Estimates, from a fitted model

Each compound, then its ML-estimated formation enthalpy [eV/atom]
V3Pd4 (I4/mmm) is -0.20
YSr3 is 0.04
AlCo3 is -0.25
Tl6AsSe5I is -0.34
monoclinic Sb2Se5 (C2/c) is -0.15
Li6Ga2CF13 is -2.92
Cs6MnZn4Ni9S17 is -0.90
EuSc2O4 is -3.76
CaAgF3 is -2.93
Ga2Ge is -0.02
GaSbSe3 is -0.48
Nb5.9Ni7.1 is -0.24
KLuF4 is -3.97
orthorhombic InSI (Pnma) is -0.67
K2Ba3As4O14 is -2.28
cubic Ba2FePO6 (Fm-3m) is -2.80
MoC (P-6m2) is -0.21
ErPSe4 is -0.96
NaCuBrO is -1.25
Mo3C2 is -0.15
Cu2Sn is -0.05
hexagonal ZrGaNi (P6_3/mmc) is -0.69
orthorhombic KAgTe (Pnma) is -0.71
Rh2Se3 is -0.46
CdAl3 is 0.04
Cs2IrI6 is -0.90
Rb2PdBr2Cl2 is -1.53
Ga2Fe4O9 is -1.88
VPt5 is -0.22
Li2SeO3 is -1.77
RbTl3Te2 is -0.52
Ba4TiN4 is -1.06